Surrogate-model predictions for known or invented materials (not simulated directly):

With ML-DFT-r2SCAN, we obtain for TiNbIrRu [P4mm] a daylight through a 10 nm film of 14.2 %.
With ML-DFT-r2SCAN, we obtain for ZnMo6Pt6 [Pm] a daylight through a 10 nm film of 12.0 %.
With ML-r²SCAN+rVV10, we obtain for Rh2Sn4P [R-3m] a daylight through a 10 nm film of 21.9 %.
Calculations on Ta8W [I4/mmm] with ML-DFT-r2SCAN yield a daylight through a 10 nm film of 38.1 %.
Calculations on MoTa8Sc3MgCa [C2/m] with ML-DFT-r2SCAN yield a daylight through a 10 nm film of 24.9 %.
Calculations on SrSbRh2Si4 [Pm] with ML-DFT-r2SCAN yield a daylight through a 10 nm film of 28.2 %.
With ML-DFT-r2SCAN, we obtain for Ir6VSn [P4/mmm] a daylight through a 10 nm film of 7.85 %.
With ML-DFT-r2SCAN, we obtain for Al6Ni3Y2 [P-62m] a daylight through a 10 nm film of 32.9 %.
Calculations on RhAgZn4AlLa5 [R-3m] with ML-DFT-r2SCAN yield a daylight through a 10 nm film of 23.2 %.
With ML-DFT-r2SCAN, we obtain for Hf2ZrC3 [P-3m1] a daylight through a 10 nm film of 34.3 %.
With ML-DFT-r2SCAN, we obtain for RhO2Ga8 [Immm] a daylight through a 10 nm film of 17.9 %.
Calculations on SnAuCa2 [Fm-3m] with ML-DFT-r2SCAN yield a daylight through a 10 nm film of 34.5 %.
With ML-DFT-r2SCAN, we obtain for Zn17Gd2 [R-3m] a daylight through a 10 nm film of 13.9 %.
With ML-DFT-r2SCAN, we obtain for BiSnCu2Y3Sb2 [R32] a daylight through a 10 nm film of 21.4 %.
Calculations on AlNi2Si3 [P4mm] with ML-DFT-r2SCAN yield a daylight through a 10 nm film of 30.1 %.
Calculations on Al15TcC8 [P3m1] with ML-DFT-r2SCAN yield a daylight through a 10 nm film of 49.4 %.